Output of a DFT surrogate.

## VSb2 on ZnO(0001)
ML-r2SCAN with HSE06 band edges results
remark: this method failed a lab check
n-type Schottky barrier height: -0.5 eV